Machine-learning estimates, not calculations

## polar orthorhombic HfO2, interstitial N atom with charge +1
ML-estimated HSE06 results
migration energy: 1.51 eV